Machine-learning estimates for possibly hypothetical materials (not calculations).

ML-r²SCAN predicts that Nb3Co3C in Fd-3m (remark: without LO-TO splitting) has a highest zone-center phonon of 668 cm⁻¹.
ML-r²SCAN predicts that Rb$_2$PtSe$_2$ in Cmc2$_1$ (absolute temperature 300 K) has an isotopically pure lattice thermal conductivity of 1.80 W/(m K).
ML-HSEsol gives KZn2AlTe4 in Ima2 a formation energy of -0.70 eV per atom.
ML-r²SCAN+U predicts that InCrTaO$_6$ in P4$_2$nm has an electron effective mass of 5.8 electron masses.
ML-r²SCAN with hybrid band edges gives the TiO$_{1.45}$N$_{0.36}$/GaSb heterojunction (remark: a learned potential made the glass; this method failed a lab check) an electron barrier of 0.52 eV.
ML-r²SCAN predicts that Sc$_3$Pt in contact with HfO$_2$ (remark: a learned potential made the glass) has a unrelaxed work of separation of 3.81 J/m².
ML-r²SCAN gives the (0001) surface of TlScMo2O8 in P-3m1 an ionization energy of 7.56 eV.
ML-r²SCAN predicts that zirconium in aluminum at 900 K has a free energy of segregation to grain boundaries of -0.42 eV.
ML-r²SCAN predicts that a dilute Zn impurity in Ru in P6$_3$/mmc has a heat of solution from its element of 0.47 eV.
ML-r²SCAN+rVV10 predicts that Bi$_2$Te$_3$(0001) (R-3m) with a CaO(100) (Fm-3m) overlayer (remark: this method failed a lab check) has a work of separation of 0.33 J/m².
ML-r²SCAN predicts that a neutral Pd vacancy in SrBaPdO3 in C2/m (Pd-rich) has a formation energy of 1.65 eV.
ML-r²SCAN predicts that RbKAl$_2$Si$_2$ in P4mm has a predicted band gap of 0.00 eV.